| Formula | Space group | Theory | Result |
|---|---|---|---|
| Pb2ZrGeO6 | Iba2 | ML-r²SCAN | electronic permittivity by r2SCAN 5.49 |
| trigonal ScB₃S₆ | P321 | ML-r²SCAN | electronic permittivity by r2SCAN 5.64 |
| triclinic Cs₃Sc₂AlF₁₂ | P1̄ | ML-r²SCAN | electronic permittivity 2.19 |
| monoclinic BaGeO₂(OH)₂ | Cc | ML-HSE | electronic permittivity 2.77 |
| Ni2WO6 | P3 | ML-HSE | electronic permittivity 6.18 |
| monoclinic In₂Ga₂SiGeTe₁₀ | P2₁/m | ML-r²SCAN | electronic permittivity by r2SCAN 10.3 |
| triclinic La₁₆Bi₁₆O₄₇S | P1 | ML-r²SCAN | electronic permittivity 4.84 |
| monoclinic ordered MgI₁.₇₅Br₀.₂₅ | Pm | ML-r2SCAN and r2SCAN+rVV10 | electronic permittivity 3.82 |
| tetragonal NaFeS₂ | I4̄2d | ML-r²SCAN | electronic permittivity by r2SCAN 5.82 |
| rhombohedral HgMgSeS | R3m | ML-HSE | electronic permittivity 6.09 |
| triclinic CsGeSe₃ | P1̄ | ML-r2SCAN+rVV10 and HSE06 | electronic permittivity 5.09 |
| triclinic Cs₆Ta₂Bi₂O₁₉ | P1 | ML-HSE | electronic permittivity 2.82 |